Surrogate-model predictions

According to ML-estimated r²SCAN+rVV10, AlGaN2(010) [wurtzite (10-10)] covered by WP2(021) (remark: this method failed a lab check: work of separation) has a work of separation per unit area of 1.83 J m-2.

According to ML-estimated r²SCAN+rVV10, Fm-3m CaSe(100) on P21/c Ag2SiS3(001) has a work of separation per unit area of 0.47 J m-2.

According to ML-estimated r²SCAN+rVV10, P63/mcm Sc5Si3(10-10) on Pm-3m TmAu(110) has a work of separation per unit area of 2.39 J m-2.

At the ML-estimated r²SCAN+rVV10 level, CrB(021) covered by CoAl(110) shows a work of separation per unit area of 4.94 J m-2.

At the ML-estimated r²SCAN+rVV10 level, FePt(001) covered by IrGe4(10-11) shows a work of separation per unit area of 3.91 J m-2.

According to ML-estimated r²SCAN+rVV10, R32 Ni3Se2(11-20) on P21/m TiS3(001) (remark: this method failed a lab check: work of separation) has a work of separation per unit area of 1.77 J m-2.

At the ML-estimated r²SCAN+rVV10 level, MgB2(10-11) covered by PdGe(111) shows a work of separation per unit area of 2.19 J m-2.

According to ML-estimated r²SCAN+rVV10, PdTe2(0001) covered by ZrTe(10-11) has a work of separation per unit area of 1.93 J m-2.

At the ML-estimated r²SCAN+rVV10 level, BeS(110) covered by SrCO3(101) shows a work of separation per unit area of 0.65 J m-2.

At the ML-estimated r²SCAN+rVV10 level, Cmcm Hf3AlN(001) on Fm-3m YH2(111) shows a work of separation per unit area of 1.79 J m-2.

According to ML-estimated r²SCAN+rVV10, Bi2S3(100) covered by MoC(10-10) (remark: this method failed a lab check: work of separation) has a work of separation per unit area of 0.86 J m-2.

At the ML-estimated r²SCAN+rVV10 level, Rb2PtC2(10-10) covered by AlGaN2(100) [wurtzite (11-20)] shows a work of separation per unit area of 0.53 J m-2.

At the ML-estimated r²SCAN+rVV10 level, InGaAs2(001) [zincblende (100)] covered by PtGe2(010) (remark: this method failed a lab check: work of separation) shows a work of separation per unit area of 1.4 J m-2.

According to ML-estimated r²SCAN+rVV10, Fd-3m ScNi2(100) on F-43m YPtSb(110) (remark: this method failed a lab check: work of separation) has a work of separation per unit area of 2.49 J m-2.

At the ML-estimated r²SCAN+rVV10 level, Ag2BaSnS4(001) covered by Ti2Se(100) (remark: this method failed a lab check: work of separation) shows a work of separation per unit area of 2.16 J m-2.

At the ML-estimated r²SCAN+rVV10 level, Th2N2Te(102) covered by bcc W(110) (remark: this method failed a lab check: work of separation) shows a work of separation per unit area of 1.65 J m-2.